A: SeSbAu has an ML-estimated nanoindentation hardness of 1.09 GPa.

A: iron thioaluminate has an ML-estimated nanoindentation hardness of 3.80 GPa.